Estimated by a model fitted to DFT

Pnma dinickel germanide (001) deposited on Pnma nickel monosilicide (111) by ML-estimated r²SCAN+rVV10 → work of separation 4.51 J/m²
P6_3/mmc AuSn(10-10) deposited on P6_3/mmc ruthenium(10-10) by ML-estimated r²SCAN+rVV10 → work of separation 3.06 J/m²
Fm-3m Pb(110) on Fm-3m PbSe(110) by ML-estimated r²SCAN+rVV10 (remark: this method failed a lab check: work of separation) → work of separation 0.67 J/m²
Fm-3m niobium nitride (100) deposited on Im-3m niobium(100) by ML-estimated r²SCAN+rVV10 → work of separation 2.77 J/m²
P-3m1 titanium disulfide (0001) deposited on Cmc2_1 aluminum tetraoxycarbide (110) by ML-estimated r²SCAN+rVV10 → work of separation 0.34 J/m²
R-3 antimony triiodide (0001) deposited on F-43m gallium phosphide (111)A by ML-estimated r²SCAN+rVV10 → work of separation 0.78 J/m²
P6_3/mmc copper(II) sulfide (0001) deposited on P4_2/mnm titanium dioxide (100) by ML-estimated r²SCAN+rVV10 (remark: this method failed a lab check: work of separation) → work of separation 0.7 J/m²
I4/mmm diplatinum silicide (112) deposited on I4_1/amd Mg2NF(001) by ML-estimated r²SCAN+rVV10 (remark: this method failed a lab check: work of separation) → work of separation 1.32 J/m²
P42/mnm GeO2(100) on Pnnm CaCl2(110) by ML-estimated r²SCAN+rVV10 → work of separation 0.57 J/m²
Pm-3m TbHg(111) deposited on Fm-3m lanthanum monoselenide (100) by ML-estimated r²SCAN+rVV10 → work of separation 1.43 J/m²
I4/mmm Ca4As2O(101) deposited on I4/mmm OsAl2(110) by ML-estimated r²SCAN+rVV10 → work of separation 1.64 J/m²
Pm-3m LaPb3(100) deposited on Pm-3m Ca3PN(110) by ML-estimated r²SCAN+rVV10 (remark: this method failed a lab check: work of separation) → work of separation 0.77 J/m²
Os(0001) on ZnTiO3(0001) (ilmenite structure) by ML-estimated r²SCAN+rVV10 (remark: this method failed a lab check: a work of adhesion's change between two substrates) → work of separation 1.29 J/m²
Ti(0001) on Ti-ended Ti2AlN(0001) (211 MAX structure) by ML-estimated r²SCAN+rVV10 (remark: this method has passed no lab check, and failed one on pairs that react) → work of separation 4.62 J/m²
Pm-3n Nb3Au(100) on Pa-3 CuS2(100) by ML-estimated r²SCAN+rVV10 → work of separation 3.91 J/m²
Pm-3m MgAu(111) on R-3c LaCuO3(01-12) by ML-estimated r²SCAN+rVV10 → work of separation 4.6 J/m²